Compound, Space group, Case, Theory, Remark, Result
La2PtAu2, C2/m, -, ML-r2SCAN meta-GGA, -, estimated band gap E_g 0.00 eV
Sr(SCN)2 (strontium thiocyanate), C2/c, vanadium-for-nitrogen substitution, ML-HSE06 hybrid DFT, further charges may be stable, (+/0) CTL above the VBM 1.89 eV
Ca5Si3/Ge(111) contact, -, -, ML-r2SCAN with HSE06 band edges, this method failed a lab check, barrier height Φ_Bn 0.60 eV
Ti2CH, P3m1, -, ML-r2SCAN meta-GGA, -, bulk resistivity at room temperature 22.0 μΩ cm
PtIn2O4, P21/c, -, ML-r2SCAN meta-GGA, -, direction-averaged coefficient of linear thermal expansion (CLTE) at room temperature 6.1 ppm/°C
Pb(110)–1L GaS interface, -, -, ML-r2SCAN+rVV10, -, unrelaxed separation energy per unit area 0.28 J/m2
non-crystalline AsNS (atomic ratio As:N:S = 12:62:26), -, -, ML-r2SCAN with HSE06's shift, a learned potential made the glass; this method failed a lab check, estimated Tauc band gap 3.07 eV
ZnCu3Zr8, P4/mmm, -, ML-r2SCAN meta-GGA, -, G-modulus 47.6 GPa
Pt3Sn(111)–rutile-type GeO2(110) interface, -, -, ML-r2SCAN+rVV10 with HSE06 band edges, -, barrier height Φ_Bn 0.73 eV
Ni2InNbTiLa3, P1, -, ML-r2SCAN meta-GGA, -, estimated band gap E_g 0.00 eV
Rb2Cl2Te, C2/c, -, ML-r2SCAN+rVV10, -, formation energy -1.65 eV per atom
ordered Ge0.75Si0.25O2, I-42m, Hf_Ge, ML-HSE06 hybrid DFT, further charges may be stable, (+/0) CTL above the VBM 0.77 eV
BiCu6Sc12, Im-3, -, ML-r2SCAN meta-GGA, -, formation energy -0.25 eV per atom
AgBi2Se3F, P21/m, -, ML-r2SCAN meta-GGA, -, G-modulus 17.1 GPa
NbAgSr2O6, P2_1/m, -, ML-r2SCAN meta-GGA, -, formation energy -2.42 eV per atom
Al2Cu2TeS3, C2, F_S, ML-DD-RSH-CAM, further charges may be stable, (0/-) CTL above the VBM 2.22 eV
FeLiSi2O6, C2/c, -, ML-HSE06 hybrid DFT, -, electronic contribution to the dielectric constant 3.22
a-CoZrGaMo (atomic ratio Co:Zr:Ga:Mo = 51:28:14:7), -, -, ML-r2SCAN meta-GGA, a learned potential made the glass, mass density (ρ) 8.05 g cm⁻³
TlB15As8P8(10-1) slab, C2, -, ML-r2SCAN meta-GGA, -, valence band maximum below the vacuum level 5.08 eV
Cs2ReN3, Cc, "(31-1) surface, from the bulk band edges", ML-HSE06 hybrid DFT, -, valence band maximum below the vacuum level 3.70 eV
YbScSe3, Cmcm, -, ML-r2SCAN+rVV10, -, formation energy -1.91 eV per atom
HfCu2Se4 bilayer, -, -, ML-r2SCAN+rVV10, this method failed a lab check, work of separation 0.353 J/m2
palmierite-type Ba3P2O8(0001) grown on orthorhombic antiperovskite Ba3GeO(010), -, -, ML-r2SCAN+rVV10 with HSE06 band edges, -, valence band offset of the film with respect to the substrate -4.69 eV
Ag4FeSi4, I4/mmm, -, ML-r2SCAN meta-GGA, -, formation energy 0.16 eV per atom